Machine-learning estimates, not calculations

estimated r2SCAN+rVV10 run on ScSi(010) on BaCl2(001) (remark: this method failed a lab check: work of separation) finished: interface separation energy = 0.66 J/m^2
estimated r2SCAN+rVV10 run on Ca2SiO4(100) on YOF(01-12) finished: interface separation energy = 0.81 J/m^2
estimated r2SCAN+rVV10 run on Pm-3m ScRh3(100) on R-3m B6O(10-11) (remark: this method failed a lab check: work of separation) finished: interface separation energy = 4.06 J/m^2
estimated r2SCAN+rVV10 run on Ta3B2(100) on Zn(0001) finished: interface separation energy = 3.07 J/m^2
estimated r2SCAN+rVV10 run on MgCl2(0001) on BaGeF6(11-20) finished: interface separation energy = 0.17 J/m^2
estimated r2SCAN+rVV10 run on RuAl(110)/Si-terminated Ti3SiC2(0001) (312 MAX structure) (remark: this method has passed no lab check, and failed one on pairs that react) finished: work of interfacial separation per unit area = 4.51 J/m^2
estimated r2SCAN+rVV10 run on Ag(110) on Cs2GeF6(110) (remark: this method failed a lab check: work of separation) finished: interface separation energy = 0.33 J/m^2
estimated r2SCAN+rVV10 run on K(100) on NaCl(100) (remark: this method failed a lab check: work of separation) finished: interface separation energy = 0.16 J/m^2
estimated r2SCAN+rVV10 run on Hf(10-10) on AuI(001) (remark: this method failed a lab check: work of separation) finished: interface separation energy = 1.58 J/m^2
estimated r2SCAN+rVV10 run on body-centered cubic W(100) on ZnSb2O6(100) (remark: this method failed a lab check: work of separation) finished: interface separation energy = 4.08 J/m^2
estimated r2SCAN+rVV10 run on HfC(100) on GdNbO4(110) (remark: this method failed a lab check: work of separation) finished: interface separation energy = 1.14 J/m^2
estimated r2SCAN+rVV10 run on Fd-3m Si(100) on P-3m1 Ce2N2Se(01-11) finished: interface separation energy = 1.89 J/m^2
estimated r2SCAN+rVV10 run on GaAsO4(01-12) on MoSe2(0001) finished: interface separation energy = 0.34 J/m^2
estimated r2SCAN+rVV10 run on Al(111) on LaMg(110) finished: interface separation energy = 2.06 J/m^2
estimated r2SCAN+rVV10 run on K(110) on SrVO3(110) (cubic perovskite structure) (remark: this method has passed no lab check, and failed one on pairs that react) finished: work of interfacial separation per unit area = 0.83 J/m^2
estimated r2SCAN+rVV10 run on MoN(10-10) on MgBe2N2(10-11) (remark: this method failed a lab check: work of separation) finished: interface separation energy = 1.39 J/m^2
estimated r2SCAN+rVV10 run on MnIr(101) on CdTe(110) (remark: this method failed a lab check: work of separation) finished: interface separation energy = 1.48 J/m^2
estimated r2SCAN+rVV10 run on AuSn(10-10) on BeO(10-10) (remark: this method failed a lab check: work of separation) finished: interface separation energy = 0.62 J/m^2
estimated r2SCAN+rVV10 run on WSe2(0001) on Ag3AsSe3(11-20) finished: interface separation energy = 0.28 J/m^2
estimated r2SCAN+rVV10 run on Ti3InN(111) on SrMg(111) finished: interface separation energy = 2.02 J/m^2
estimated r2SCAN+rVV10 run on Fd-3m HfMo2(110) on P63/mmc Ru(0001) finished: interface separation energy = 5.2 J/m^2
estimated r2SCAN+rVV10 run on PdTe(10-10) on PtTe(0001) finished: interface separation energy = 0.49 J/m^2
estimated r2SCAN+rVV10 run on ThSe(100) on SrNbO3(010) finished: interface separation energy = 2.18 J/m^2
estimated r2SCAN+rVV10 run on Pm-3m YbIn(100) on I-42d CuAlTe2(103) (remark: this method failed a lab check: work of separation) finished: interface separation energy = 1.6 J/m^2